Surrogate-model predictions

Formula; Theory; Remark; Result
orthorhombic IrGe(001) deposited on orthorhombic Co2Si(101); surrogate r2SCAN+rVV10; -; separation work 3.83 J m-2
antiperovskite Ti3AlC(110) deposited on SiC(110) [F-43m]; surrogate r2SCAN+rVV10; this method failed a lab check: work of separation; separation work 4.9 J m-2
F-43m GaN(110) on Fm-3m BaSe(100); surrogate r2SCAN+rVV10; -; separation work 1.26 J m-2
Cmcm NiB(111) on I4/mcm Co2B(101); surrogate r2SCAN+rVV10; -; separation work 5.34 J m-2
tetragonal TaAs(103) deposited on tetragonal WSi2(101); surrogate r2SCAN+rVV10; -; separation work 2.07 J m-2
Pnma ZrGe(001) on P42/nmc HfO2(001); surrogate r2SCAN+rVV10; this method failed a lab check: work of separation; separation work 1.37 J m-2
Pb(001)/Mo-ended Mo2B(001); surrogate r2SCAN+rVV10; this method has passed no lab check, and failed one on pairs that react; ideal work of separation (W_sep) 2.15 J m-2
P42/mnm MoO2(101) on P63/mmc Er(10-11); surrogate r2SCAN+rVV10; -; separation work 4.77 J m-2
tetragonal NbAs(101) deposited on rhombohedral Ti5Al2C3(0001); surrogate r2SCAN+rVV10; -; separation work 3.68 J m-2
tetragonal Nb3B2(110) deposited on half-Heusler YNiSb(110); surrogate r2SCAN+rVV10; this method failed a lab check: work of separation; separation work 3.37 J m-2
NaTl-type LiGa(111) deposited on palmierite-type Sr3V2O8(0001); surrogate r2SCAN+rVV10; this method failed a lab check: work of separation; separation work 0.99 J m-2
α2-Ti3Al(10-10) deposited on tetragonal InPS4(100); surrogate r2SCAN+rVV10; this method failed a lab check: work of separation; separation work 2.71 J m-2